Estimates for ideal, clean interfaces

At the ML-predicted r2SCAN+rVV10 level, Cmmm Ta5B6(010) on C2/m Nb2Se(001) shows a separation work of 2.26 J/m².
According to ML-predicted r2SCAN+rVV10, a film of TaN(100) [Fm-3m] on PbTe(110) [Fm-3m] (remark: this method failed a lab check: work of separation) has a separation work of 1.09 J/m².
According to ML-predicted r2SCAN+rVV10, a film of AlGaAs$_2$(112) [P-4m2] [zincblende (110)] on AlInAs$_2$(100) [P-4m2] [zincblende (110)] has a separation work of 1.8 J/m².
According to ML-predicted r2SCAN+rVV10, a film of Nb$_2$AlC(0001) [P6$_3$/mmc] on MgBr$_2$(0001) [P-3m1] (remark: this method failed a lab check: work of separation) has a separation work of 0.32 J/m².
At the ML-predicted r2SCAN+rVV10 level, a film of CoSn$_2$(110) [I4/mcm] on Sr$_3$Ti$_2$O$_7$(001) [I4/mmm] (remark: this method failed a lab check: work of separation) shows a separation work of 0.82 J/m².
According to ML-predicted r2SCAN+rVV10, a film of TaB$_2$(10-11) [P6/mmm] on V$_8$N(110) [P4$_2$/mnm] has a separation work of 4.61 J/m².
According to ML-predicted r2SCAN+rVV10, a film of NbAu$_2$(10-10) [P6/mmm] on Rh(111) [Fm-3m] has a separation work of 5.45 J/m².
According to ML-predicted r2SCAN+rVV10, a film of TbAs(100) [Fm-3m] on YPd$_3$(111) [Pm-3m] has a separation work of 2.07 J/m².
According to ML-predicted r2SCAN+rVV10, a film of TaN(10-10) [P-6m2] on ZrO$_2$(100) [P4$_2$/nmc] (remark: this method failed a lab check: work of separation) has a separation work of 1.28 J/m².
According to ML-predicted r2SCAN+rVV10, a film of Sb(0001) [R-3m] on K(111) [Im-3m] has a separation work of 0.72 J/m².
According to ML-predicted r2SCAN+rVV10, a film of Co$_2$MnSi(110) [Fm-3m] on TiRe(100) [Pm-3m] has a separation work of 4.8 J/m².
According to ML-predicted r2SCAN+rVV10, Im-3m Na(110) on Pm-3m MgAu(111) has a separation work of 1.36 J/m².
At the ML-predicted r2SCAN+rVV10 level, P63/mcm Nb5N6(10-12) on Pmc21 AlInN2(110) [wurtzite (10-10)] (remark: this method failed a lab check: work of separation) shows a separation work of 1.98 J/m².
At the ML-predicted r2SCAN+rVV10 level, a film of Ga(001) [Cmce] on NiSi(111) [Pnma] shows a separation work of 2.54 J/m².
At the ML-predicted r2SCAN+rVV10 level, a film of Ge$_2$Sb$_2$Te$_5$(0001) [P-3m1] on WSe$_2$(0001) [P6$_3$/mmc] shows a separation work of 0.27 J/m².
At the ML-predicted r2SCAN+rVV10 level, a film of TaB$_2$(10-12) [P6/mmm] on GdTaO$_4$(010) [P2/c] (remark: this method failed a lab check: work of separation) shows a separation work of 1.43 J/m².